Machine-learning estimates for real and hypothetical materials:

CoNdSi₂ (No. 63) / ML-r2SCAN / electrical resistivity at 300 K: 32 μΩ-cm